# Neural-network predictions for real and hypothetical materials (not simulated directly)

| crystal | symmetry | functional | DOS at E<sub>F</sub> [per eV per atom] |
|---|---|---|---|
| ordered Zr<sub>1.5</sub>Ti<sub>0.5</sub>In | Cm | ML-r2SCAN | 0.67 |
| Sr<sub>2</sub>Ge<sub>7</sub>Ga | Amm2 | ML-r2SCAN | 0.282 |